Machine-learning estimates, not calculations

Q: What does ML-estimated r²SCAN+rVV10 give for Fm-3m Th(111) on Fm-3m Ni(110)?
A: The work of separation is 4.24 J/m².

Task: estimate the ML-estimated r²SCAN+rVV10 result for HfB<sub>2</sub> (10-11) on top of BP (110) (remark: this method failed a lab check: work of separation).
Answer: work of separation 2.72 J/m²

Q: What does ML-estimated r²SCAN+rVV10 give for Pd (110) on top of Fe<sub>3</sub>O<sub>4</sub> (100)?
A: The work of separation is 2.67 J/m².

Task: estimate the ML-estimated r²SCAN+rVV10 result for Hf<sub>3</sub>Te<sub>2</sub> (001) on top of Zr<sub>3</sub>Si (100).
Answer: work of separation 1.44 J/m²

Q: What does ML-estimated r²SCAN+rVV10 give for TiNiSn (100) on top of NaBr (100)?
A: The work of separation is 0.8 J/m².

Q: What does ML-estimated r²SCAN+rVV10 give for Cr<sub>3</sub>C<sub>2</sub> (100) on top of AlInAs<sub>2</sub> (100) [zincblende (110)] (remark: this method failed a lab check: work of separation)?
A: The work of separation is 2.43 J/m².

Task: estimate the ML-estimated r²SCAN+rVV10 result for Dy<sub>2</sub>O<sub>2</sub>Te (103) on top of Ge (110).
Answer: work of separation 1.02 J/m²

Task: estimate the ML-estimated r²SCAN+rVV10 result for tetragonal GeO<sub>2</sub> (100) on top of BP (100).
Answer: work of separation 2.79 J/m²

Task: estimate the ML-estimated r²SCAN+rVV10 result for TiSi<sub>2</sub> (111) [Fddd] on top of Ni<sub>2</sub>Ge (101).
Answer: work of separation 3.02 J/m²

Q: What does ML-estimated r²SCAN+rVV10 give for RbN<sub>3</sub> (001) on top of Li<sub>2</sub>Te (110)?
A: The work of separation is 0.55 J/m².

Task: estimate the ML-estimated r²SCAN+rVV10 result for BaZrO<sub>3</sub> (100) on top of Nd<sub>2</sub>S<sub>3</sub> (101).
Answer: work of separation 1.31 J/m²

Q: What does ML-estimated r²SCAN+rVV10 give for TaB<sub>2</sub> (10-12) on top of ZnCl<sub>2</sub> (010) (remark: this method failed a lab check: work of separation)?
A: The work of separation is 1.72 J/m².

Q: What does ML-estimated r²SCAN+rVV10 give for PtGeSe (100) on top of CdZnTe<sub>2</sub> (001) [zincblende (100)]?
A: The work of separation is 0.84 J/m².

Task: estimate the ML-estimated r²SCAN+rVV10 result for Ba<sub>2</sub>NF (0001) on top of GeSe (100).
Answer: work of separation 0.45 J/m²

Task: estimate the ML-estimated r²SCAN+rVV10 result for La<sub>2</sub>BiO<sub>2</sub> (101) on top of SrBi<sub>2</sub>O<sub>4</sub> (100) (remark: this method failed a lab check: work of separation).
Answer: work of separation 0.5 J/m²

Q: What does ML-estimated r²SCAN+rVV10 give for Nb(110) on In2O3(01−12) (corundum structure) (remark: this method failed a lab check: a work of adhesion's change between two substrates)?
A: The work of separation is 3.37 J/m².